compound & space group & system & theory & result \\
\hline
CaBAsS$_{4}$ & Pnma & at a temperature of 300 K & ML-r²SCAN+rVV10 & lattice thermal conductivity 1.95 W/(m·K) \\
Y$_{3}$Nb$_{5}$GaB$_{9}$Rh$_{9}$ & Pmm2 & - & ML-r2SCAN & mean ε2 over 800–2500 nm (interband only, no Drude term) 33.3 \\
C$_{26}$H$_{39}$Cl$_{2}$N$_{2}$O$_{4}$Y & C2 & - & ML-r²SCAN + SOC & electronic band gap at the r2SCAN+SOC level 3.63 eV \\
NaCuVO$_{4}$ & P2$_{1}$/c & - & ML-r2SCAN & vibrational free energy F$_{vib}$ at T = 200 K 54.8 meV/atom \\